Values estimated by a neural network for real and hypothetical materials.

Within ML-r2SCAN+rVV10, Ba2YScS5 [R3, #146] is found to have a shear modulus G of 31.0 GPa.
Y2Sc7Co2Pt2 [P-3m1] was studied in ML-DFT (r2SCAN), where its shear modulus G equals 29.6 GPa.
WRh5Ga4 [P4/mmm, #123] was studied in ML-DFT (r2SCAN), where its shear modulus G equals 98 GPa.
Y5Pd4In [P4/mmm] was studied in ML-DFT (r2SCAN), where its shear modulus G equals 31.7 GPa.
Within ML-DFT (r2SCAN), Tl2ZrSe3 [C2/m, #12] is found to have a shear modulus G of 17.8 GPa.
C6H4TiZn4S2 [C2/c, #15] was studied in ML-r2SCAN+rVV10, where its shear modulus G equals 18.6 GPa.
Within ML-DFT (r2SCAN), Ba4La2Al12In3Au9 [Ima2, #46] is found to have a shear modulus G of 36.4 GPa.
Mn2Sn3O8 [P4332] was studied in ML-r2SCAN+U, where its shear modulus G equals 42.3 GPa.